Machine-learning estimates, not calculations

crystal  method  remark  work of separation [J/m²]
film of PbFCl-type BaHBr(001) on rock-salt NaI(100)  ML-r2SCAN+rVV10  -  0.47
film of tetragonal Cr5B3(112) on wurtz-kesterite Ag2ZnSiS4(010)  ML-r2SCAN+rVV10  this method failed a lab check: work of separation  2.29
P63/mmc La(0001) on I-42d CuGaS2(110)  ML-r2SCAN+rVV10  this method failed a lab check: work of separation  2.02
Cmce Ga(001) on P-1 HfZrO4(001) [baddeleyite (001)]  ML-r2SCAN+rVV10  this method failed a lab check: work of separation  0.89
film of antifluorite Rh2P(100) on cubic KMgF3(100)  ML-r2SCAN+rVV10  this method failed a lab check: work of separation  1.36
film of 1T-PtTe2(0001) on rhombohedral RbYS2(0001)  ML-r2SCAN+rVV10  this method failed a lab check: work of separation  0.27
film of trigonal Pr2O2S(01-11) on tetragonal Tb2O2Te(102)  ML-r2SCAN+rVV10  -  1.08
film of hexagonal Tc(10-10) on orthorhombic SrRuO3(010)  ML-r2SCAN+rVV10  -  3.98
film of fcc Cu(100) on tetragonal K2PdCl4(201)  ML-r2SCAN+rVV10  this method failed a lab check: work of separation  0.64
film of antifluorite Ir2P(111) on tetragonal CdGeAs2(110)  ML-r2SCAN+rVV10  this method failed a lab check: work of separation  2.16
film of tetragonal FePt(001) on orthorhombic CaZrO3(001)  ML-r2SCAN+rVV10  this method failed a lab check: work of separation  2.03
film of tetragonal MnPd(110) on orthorhombic antiperovskite Sr3SiO(001)  ML-r2SCAN+rVV10  this method failed a lab check: work of separation  1.35
P42/mnm ZnSb2O6(100) on Fm-3m NaH(100)  ML-r2SCAN+rVV10  -  0.66
film of cubic Li3Sb(111) on cubic PbTe(111)  ML-r2SCAN+rVV10  -  0.99
Pnma MoGe2(100) on P-3m1 Co2AlSi2(0001)  ML-r2SCAN+rVV10  -  2.8
R32 Ni3Se2(10-11) on P4/nmm TaMoN(001)  ML-r2SCAN+rVV10  -  1.45
film of hexagonal TiB2(10-11) on rhombohedral Sb2Te2Se(0001)  ML-r2SCAN+rVV10  this method failed a lab check: work of separation  0.73
film of 413 MAX phase AlTi4N3(0001) on cubic ScPdSb(100)  ML-r2SCAN+rVV10  this method failed a lab check: work of separation  2.8
film of hcp Tl(10-11) on tetragonal ZrO2(101)  ML-r2SCAN+rVV10  this method failed a lab check: work of separation  0.47
film of brownmillerite Ba2In2O5(100) on cubic ZnGa2O4(100)  ML-r2SCAN+rVV10  -  3.51
Ru(0001) bonded to Ca-terminated CaSnO3(010)  ML-r2SCAN+rVV10  this method failed a lab check: a work of adhesion's change between two substrates  1.16
film of tetragonal W5Si3(101) on orthorhombic SrCaGe(001)  ML-r2SCAN+rVV10  this method failed a lab check: work of separation  2.04
Os(0001) bonded to YOF(0001)  ML-r2SCAN+rVV10  this method failed a lab check: a work of adhesion's change between two substrates  0.65
film of cubic VN(100) on tetragonal FePd(001)  ML-r2SCAN+rVV10  -  3.63